At the ML-r2SCAN+rVV10 level, monoclinic S3Y2 (space group P21/m, No. 11) (remark: without LO-TO splitting) shows a highest-frequency Γ mode without LO–TO splitting of 350 cm-1.
According to ML-PBEsol+U, SmHO (space group P4/nmm) (remark: without LO-TO splitting) has a highest-frequency Γ mode without LO–TO splitting of 1095 cm-1.
At the ML-r2SCAN+U level, monoclinic Co2Ga4O11Sb (space group C2/c, No. 15) (remark: without LO-TO splitting) shows a highest-frequency Γ mode without LO–TO splitting of 769 cm-1.
According to ML-r2SCANh, orthorhombic AsNSnZn (space group I212121, No. 24) (remark: without LO-TO splitting) has a highest-frequency Γ mode without LO–TO splitting of 533 cm-1.
According to ML-r2SCAN+rVV10, Fr2KSb (space group P4/nmm) (remark: without LO-TO splitting) has a highest-frequency Γ mode without LO–TO splitting of 117 cm-1.
According to ML-HSEsol, orthorhombic Se4SiZn2 (space group Pnma, No. 62) (remark: without LO-TO splitting) has a highest-frequency Γ mode without LO–TO splitting of 463 cm-1.
At the ML-r2SCAN+rVV10 level, hexagonal PSr (space group P-62m, No. 189) (remark: without LO-TO splitting) shows a highest-frequency Γ mode without LO–TO splitting of 441 cm-1.
According to ML-r2SCAN meta-GGA, monoclinic Li2O6SnTe (space group P21/c, No. 14) (remark: without LO-TO splitting) has a highest-frequency Γ mode without LO–TO splitting of 809 cm-1.
At the ML-r2SCAN meta-GGA level, trigonal Ca3SrTe4 (space group P3m1, No. 156) (remark: without LO-TO splitting) shows a highest-frequency Γ mode without LO–TO splitting of 208 cm-1.
At the ML-r2SCANh level, orthorhombic Ca2Ga2O5 (space group Pbca, No. 61) (remark: without LO-TO splitting) shows a highest-frequency Γ mode without LO–TO splitting of 780 cm-1.
According to ML-r2SCAN meta-GGA, rhombohedral As2Ba3O8 (space group R-3m, No. 166) (remark: without LO-TO splitting) has a highest-frequency Γ mode without LO–TO splitting of 845 cm-1.
At the ML-r2SCAN+rVV10 level, orthorhombic Ag2O2SeSn (space group Cmc21, No. 36) (remark: without LO-TO splitting) shows a highest-frequency Γ mode without LO–TO splitting of 629 cm-1.
At the ML-r2SCANh level, monoclinic AlLi4NbO6 (space group C2, No. 5) (remark: without LO-TO splitting) shows a highest-frequency Γ mode without LO–TO splitting of 759 cm-1.
According to ML-r2SCAN+rVV10, orthorhombic AlGa3In28O48 (space group Cmcm, No. 63) (remark: without LO-TO splitting) has a highest-frequency Γ mode without LO–TO splitting of 722 cm-1.
According to ML-HSEsol, rhombohedral AcCrTe3 (space group R3m, No. 160) (remark: without LO-TO splitting) has a highest-frequency Γ mode without LO–TO splitting of 213 cm-1.
At the ML-r2SCAN meta-GGA level, orthorhombic ClFOPb2 (space group Cmme, No. 67) (remark: without LO-TO splitting) shows a highest-frequency Γ mode without LO–TO splitting of 458 cm-1.